## Pt2Si on GaN(10-10)
ML-r2SCAN results
areal energy density of the interface: 1.25 J m⁻²

## LaGa2 on Si(001)
ML-r2SCAN results
areal energy density of the interface: 0.61 J m⁻²

## Ca₂In contact on AlP(001)
ML-r2SCAN results
areal energy density of the interface: -0.41 J m⁻²

## LuSi contact on GaP(100)
ML-r2SCAN results
areal energy density of the interface: -0.26 J m⁻²

## Ru₂P contact on Si(111), with Ca segregated at the interface
ML-r2SCAN results
areal energy density of the interface: -0.30 J m⁻²

## Zr₂Rh contact on Ge(111)
ML-r2SCAN results
areal energy density of the interface: -0.49 J m⁻²

## Ir2Si on β-Ga2O3(010)
ML-r2SCAN results
areal energy density of the interface: 1.28 J m⁻²

## Pd₃Pb contact on diamond(110)
ML-r2SCAN results
areal energy density of the interface: 4.62 J m⁻²

## NbGe2 on CdS(10-10)
ML-r2SCAN results
areal energy density of the interface: 1.10 J m⁻²

## Co₂Si contact on BP(110)
ML-r2SCAN results
areal energy density of the interface: 2.02 J m⁻²

## PtGa₂ contact on F-terminated diamond(111)
ML-r2SCAN results
areal energy density of the interface: -4.60 J m⁻²

## Sn contact on 4H-SiC(0001)
ML-r2SCAN results
areal energy density of the interface: 1.61 J m⁻²

## Au contact on AlAs(110)
ML-r2SCAN results
areal energy density of the interface: 0.55 J m⁻²

## IrTe₂ contact on O-terminated diamond(100)
ML-r2SCAN results
areal energy density of the interface: -0.80 J m⁻²

## YPt3 on AlSb(110)
ML-r2SCAN results
areal energy density of the interface: -0.21 J m⁻²

## RhGa on 3C-SiC(110)
ML-r2SCAN results
areal energy density of the interface: 1.72 J m⁻²

## ScIr₂ contact on Si(100)
ML-r2SCAN results
areal energy density of the interface: -0.38 J m⁻²

## Nb3Pt on c-BN(110)
ML-r2SCAN results
areal energy density of the interface: 3.62 J m⁻²

## Y₅Si₃ contact on SiGe(100)
ML-r2SCAN results
areal energy density of the interface: 0.11 J m⁻²

## V₅Si₃ contact on GaN(0001)
ML-r2SCAN results
areal energy density of the interface: 2.19 J m⁻²

## ScAg₄ contact on H-terminated diamond(100)
ML-r2SCAN results
areal energy density of the interface: 1.16 J m⁻²

## ZrSi on AlGaN2(000-1)
ML-r2SCAN results
areal energy density of the interface: 0.64 J m⁻²

## Zr₅Ge₃ contact on α-Ga₂O₃(0001)
ML-r2SCAN results
areal energy density of the interface: -3.33 J m⁻²

## Be contact on Ga₂AsP(001)
ML-r2SCAN results
areal energy density of the interface: 1.61 J m⁻²